Rough figures, taken from calculations and perturbed at random.

The approximate r2SCAN+rVV10 with HSE06 band edges p-type barrier height for Fm-3m TaC(100) on F-43m AlP(110) (remark: this method failed a lab check: a barrier's change between two metals on one substrate) is about 1.35 eV.
Based on approximate HSE06, the binding energy of the complex (positive means attraction) for neutral defects for a Ga–Ga defect pair (Ga_Cd–Ga_Cd) in zinc-blende CdTe (F-43m) is estimated at -0.5 eV.
For reference, the approximate HSE06 E(dopant in In0.25Ga0.75N) − E(dopant in GaN) for Cl_i at the In0.25Ga0.75N/GaN(0001) heterointerface (2.85×10¹⁴ per cm²) is -0.86 eV.
The approximate HSE06 data give the (2-/4-) thermodynamic transition level above the valence band edge for a vacancy–H defect pair (V_Al–H_i) in α-Al2O3 (remark: the host may rearrange around v_Al–H_i(-4); v_Al–H_i(-4) may not be converged) as about 7.33 eV.
At the approximate r²SCAN level, the impurity-vacancy binding energy (positive for attraction) for Pt-vacancy-assisted migration of Pt-site Ti in fcc Pt (Fm-3m) (remark: The lowest form has the vacancy as far from the guest as the definition allows, so they may repel, and be kept together only by the definition) is about 0.00 eV.
The approximate HSE06 number for the binding energy of the complex (positive means attraction) for neutral defects of a B–H defect pair (B_Ga–H_i) in ZB GaAs is 1.49 eV.
The value we adopt for the approximate r2SCAN+rVV10 with HSE06 band edges conduction-band offset (PtTeS minus MoSeS) of PtTeS on MoSeS is about -0.71 eV.
Checked the approximate r²SCAN vacancy formation energy (VFE) for Au-vacancy-assisted migration of Au-site Nb in fcc Au (Fm-3m) and got 0.13 eV.
Estimated GB segregation energy E_seg per defect for a Σ27(115) grain boundary in Co with H at interstitial sites 1 and 3 and substitutional P at the tight site (approximate r²SCAN): about -0.27 eV.
The approximate r²SCAN dopant energy at the interface relative to that in bulk In0.25Ga0.75As for N in place of As at the interface of In0.25Ga0.75As on GaAs(001) (0.78×10¹⁴ per cm²) is 0.00 eV.
The table lists the approximate HSE06 band offset shift (In0.25Ga0.75As − GaAs) for P in place of As at the interface of In0.25Ga0.75As on GaAs(001) (1.56×10¹⁴ per cm²) as about 0.0 eV.
In the case of monolayer HfS2 on Fe(110), the energy per unit area to separate the interface into unrelaxed slabs from approximate r2SCAN+rVV10 is about 1.32 J m-2.
The approximate HSE06 with spin–orbit coupling prediction for the Φ_Bn shift of In for Si in plane 3 (site 4, with 4 Si as neighbours) at a contact of amorphous Ti0.50Si0.50 on Si, sample 3 is about 0.43 eV.
The table lists the approximate PBE0 binding energy of the complex (positive means attraction) for (Al_Hf-F_O)^{2-} from Al_Hf^{-} + F_O^{-} for an Al–F defect pair (Al_Hf–F_O) in HfO2 (Pca21) as about 0.8 eV.
The short answer is that the approximate HSE06 binding energy of the complex (positive means attraction) for neutral defects for a C–Ga defect pair (C_Si–Ga_Si) in alpha-quartz SiO2 is about 1.34 eV.
